* Ca2PrSbO6(011) surface (P2_1/c): ML-r²SCAN E_surf 1.18 J/m2
* La5V4O (I-4m2): ML-r²SCAN+rVV10 plasma energy ħω_p 1.84 eV
* CaHfGeO5(011) surface (Pmma): ML-r²SCAN E_surf 1.13 J/m2
* chalcopyrite MgGeSb2(110) surface: ML-r²SCAN+rVV10 IP 4.96 eV
* Zn2SiO4 (I-42d): ML-r²SCAN E_f -2.25 eV/atom
* Si0.65B0.28P0.07O1.895 glass: ML-r²SCAN+rVV10 (remark: a learned potential made the glass) energy of formation ΔEf -2.81 eV/atom
* Sb0.23Te0.19Se0.58 glass: ML-r²SCAN+D3 (remark: a learned potential made the glass) estimated Eg excluding tail states 1.03 eV
* CuSrSc2O8 (R-3): ML-HSE06 estimated E_gap 1.64 eV
* Ge0.34As0.12Sb0.07Te0.47 glass: ML-r²SCAN+rVV10 (remark: a learned potential made the glass) elastic modulus 26.4 GPa
* Ta0.41Si0.34Y0.13Ti0.12O2.14 glass: ML-r²SCAN (remark: a learned potential made the glass) per-atom formation energy -3.04 eV/atom
* Hf0.47Si0.41Nb0.12O2.06 glass: ML-r²SCAN+rVV10 (remark: a learned potential made the glass) energy of formation ΔEf -3.27 eV/atom
* BeO(10-10)/AcOCl(001) junction: ML-r²SCAN+rVV10 with HSE06 band edges valence band offset of the film with respect to the substrate -0.54 eV
* amorphous SiO2/HfO2 with a dipole layer of Sn oxide (10.9×10¹⁴ cations/cm²): ML-r²SCAN (remark: a learned potential made the glass; this method failed a lab check; the HfO2 is largely crystalline) threshold voltage shift ΔVth -0.016 V
* Ge0.26Sb0.36Te0.38 glass: ML-r²SCAN+rVV10 (remark: a learned potential made the glass) energy of formation ΔEf 0.08 eV/atom
* Mn3Rh3Pt2 (P-3m1), (Rh_Pt + Pt_Rh) defect complex, charge: 0: ML-r²SCAN formation energy of a close antisite pair 0.01 eV
* ScSbTe3 (Pnma), neutral V_Te defect, Te-rich: ML-r²SCAN+rVV10 defect formation enthalpy ΔHf 1.71 eV
* Li8LaTh3Sb6O2 (P-3m1): ML-r²SCAN conduction-band effective mass 0.47 m₀
* IrSiSe(010) surface (P2_1/c), from the bulk band edges: ML-HSE06 IP 6.03 eV
* β-Al0.75In0.25GaO3/β-Al0.5In0.25Ga1.25O3 on β-Al0.5Ga1.5O3(−201): an ML model of a dielectric-dependent hybrid with spin–orbit coupling (remark: this method failed a lab check) conduction band offset of the second layer with respect to the first layer -0.25 eV
* amorphous Ta55Ti24B21 oxide: ML-r²SCAN+rVV10 (remark: a learned potential made the glass) energy of formation ΔEf -2.98 eV/atom
* ZnZr5Pt6 (Cmmm): ML-r²SCAN estimated E_gap 0.00 eV
* CaCd3S4 (Pmn2_1): ML-HSE06 ion-clamped dielectric constant 4.53
* Ti0.29Sn0.27Ga0.23Zn0.21O1.675 glass: ML-r²SCAN+rVV10 (remark: a learned potential made the glass) elastic modulus 116 GPa
* CsBaNbSe4 (P21/m): ML-r²SCAN+rVV10 conduction-band effective mass 1.52 m₀